Estimates from a network trained on simulations for known or invented materials.

* trigonal TiRh$_{8}$W$_{3}$ in P3m1, trigonal: ML-r²SCAN average speed of sound 3.52 km s⁻¹
* hexagonal Hf$_{3}$FeO$_{8}$ in P6$_{3}$mc, hexagonal: ML-r²SCAN+U average speed of sound 3.26 km s⁻¹
* cubic BiPtS in P2$_{1}$3, cubic: ML-r²SCAN average speed of sound 2.01 km s⁻¹
* tetragonal Ni$_{5}$AlP in P4/mmm, tetragonal: ML-r²SCAN average speed of sound 4.11 km s⁻¹
* hexagonal Ca$_{7}$Mg$_{14}$Te$_{8}$Ru$_{3}$ in P6$_{3}$/mmc, hexagonal: ML-r²SCAN average speed of sound 3.01 km s⁻¹
* monoclinic Gd$_{2}$Mo$_{4}$O$_{15}$ in P2$_{1}$/c, monoclinic: ML-r²SCAN average speed of sound 2.68 km s⁻¹
* monoclinic MgZn$_{3}$TiO$_{8}$ in Cm, monoclinic: ML-r²SCAN+U average speed of sound 3.49 km s⁻¹
* V64NiAl31C32 in P-6m2: ML-r²SCAN average speed of sound 5.62 km s⁻¹
* orthorhombic Mg$_{8}$V$_{4}$Ga$_{9}$Ni$_{2}$Pt in Amm2, orthorhombic: ML-r²SCAN average speed of sound 3.39 km s⁻¹
* orthorhombic ordered LaSi$_{0.5}$Ge$_{0.5}$ in Amm2, orthorhombic: ML-r²SCAN average speed of sound 2.88 km s⁻¹
* orthorhombic Cr$_{2}$HgS$_{3}$F$_{2}$ in Pnma, orthorhombic: ML-r²SCAN+rVV10 average speed of sound 2.62 km s⁻¹
* trigonal WMoSSe$_{3}$ in P3m1, trigonal: ML-r²SCAN+rVV10 average speed of sound 2.49 km s⁻¹
* rhombohedral AgIn$_{3}$Sb$_{2}$Se$_{8}$ in R3m, rhombohedral: ML-r²SCAN+rVV10 average speed of sound 1.60 km s⁻¹
* rhombohedral LaTe$_{3}$Rh$_{2}$Se$_{4}$S$_{2}$ in R$\bar{3}$m, rhombohedral: ML-r²SCAN average speed of sound 2.00 km s⁻¹
* orthorhombic WMoCoRu in Pmmm, orthorhombic: ML-r²SCAN average speed of sound 3.43 km s⁻¹
* V5Ru4Pd in P4/mmm: ML-r²SCAN average speed of sound 3.40 km s⁻¹
* Ti3AuN in Cmcm: ML-r²SCAN average speed of sound 3.58 km s⁻¹
* cubic Os$_{15}$Si in Pm$\bar{3}$m, cubic: ML-r²SCAN average speed of sound 3.76 km s⁻¹
* rhombohedral LaYTi$_{3}$Ga$_{4}$Mo in R$\bar{3}$m, rhombohedral: ML-r²SCAN average speed of sound 3.23 km s⁻¹
* hexagonal Ca$_{3}$Ga$_{2}$In$_{4}$ in P$\bar{6}$, hexagonal: ML-r²SCAN average speed of sound 2.76 km s⁻¹
* YS2 in P-1: ML-r²SCAN+rVV10 average speed of sound 3.18 km s⁻¹
* rhombohedral VRe$_{2}$Co$_{9}$ in R3m, rhombohedral: ML-r²SCAN average speed of sound 3.50 km s⁻¹
* Sr2ZnPt7B2 in R-3m: ML-r²SCAN average speed of sound 2.41 km s⁻¹
* tetragonal Mg$_{8}$Cd$_{4}$Ge$_{3}$As$_{12}$ in I$\bar{4}$2m, tetragonal: ML-r²SCAN+rVV10 average speed of sound 2.64 km s⁻¹
* Y3CoSi3 in C2/m: ML-r²SCAN average speed of sound 4.19 km s⁻¹
* Re5Zn in C2/m: ML-r²SCAN average speed of sound 3.19 km s⁻¹
* SnFeCuO4 in Imma: ML-r²SCAN+U average speed of sound 3.41 km s⁻¹
* Mn3Al10Cr10Mo in P-6m2: ML-r²SCAN average speed of sound 4.37 km s⁻¹
* tetragonal SrMgCuSi$_{2}$ in I$\bar{4}$m2, tetragonal: ML-r²SCAN average speed of sound 4.05 km s⁻¹
* La4MgZn5Co2 in P4/mbm: ML-r²SCAN average speed of sound 2.17 km s⁻¹
* tetragonal BaSrZnN$_{2}$ in I4mm, tetragonal: ML-r²SCAN average speed of sound 2.66 km s⁻¹
* tetragonal MgZr$_{2}$Mn in P4/mmm, tetragonal: ML-r²SCAN average speed of sound 3.08 km s⁻¹